Machine-learning estimates, not calculations

1. Ag2BaSnS4(010) (I222) covered by Cs2Se3(110) (Cmc2_1): estimated r2SCAN+rVV10 W_sep 0.46 J/m^2
2. K(110) on fluorite-type CeO2(111): estimated r2SCAN+rVV10 (remark: this method failed a lab check: a work of adhesion's change between two substrates) W_sep 1.03 J/m^2
3. SrO(100) (Fm-3m) covered by YB12(100) (Fm-3m): estimated r2SCAN+rVV10 (remark: this method failed a lab check: work of separation) W_sep 1.74 J/m^2
4. Cu2SiS3(010) (Cc) covered by Cr(100) (Im-3m): estimated r2SCAN+rVV10 (remark: this method failed a lab check: work of separation) W_sep 2.36 J/m^2
5. NbAs(101) (I4_1md) covered by HfRu(111) (Pm-3m): estimated r2SCAN+rVV10 W_sep 3.64 J/m^2
6. ZrGe2(001) (Cmcm) covered by Cr3C2(001) (Pnma): estimated r2SCAN+rVV10 W_sep 3.29 J/m^2
7. I23 Bi12SiO20(110) on R-3c AlF3(10-14): estimated r2SCAN+rVV10 W_sep 0.9 J/m^2
8. Pm-3m NdZn(111) on Fm-3m Cu(100): estimated r2SCAN+rVV10 W_sep 2.65 J/m^2
9. WC(11-20) (P-6m2) covered by Sb(01-15) (R-3m): estimated r2SCAN+rVV10 W_sep 2.16 J/m^2
10. SrS(100) (Fm-3m) covered by IrGe4(10-11) (P3_121): estimated r2SCAN+rVV10 (remark: this method failed a lab check: work of separation) W_sep 0.68 J/m^2
11. CdSe(110) (F-43m) covered by Co2Al9(101) (P2_1/c): estimated r2SCAN+rVV10 (remark: this method failed a lab check: work of separation) W_sep 1.12 J/m^2
12. KPrO2(0001) (R-3m) covered by CoSn2(100) (I4/mcm): estimated r2SCAN+rVV10 (remark: this method failed a lab check: work of separation) W_sep 0.58 J/m^2
13. Ba3P4(110) (Fdd2) covered by Sn(100) (I4_1/amd): estimated r2SCAN+rVV10 (remark: this method failed a lab check: work of separation) W_sep 0.71 J/m^2
14. Te(10-10) (P3_121) covered by B2O3(01-11) (P3_121): estimated r2SCAN+rVV10 W_sep 0.23 J/m^2
15. AgMg(110) on Mo-terminated rhombohedral MoB2-type MoB2(0001): estimated r2SCAN+rVV10 (remark: this method has passed no lab check, and failed one on pairs that react) W_sep 3.07 J/m^2
16. LiZnN(100) (F-43m) covered by ZrN(100) (Fm-3m): estimated r2SCAN+rVV10 (remark: this method failed a lab check: work of separation) W_sep 1.54 J/m^2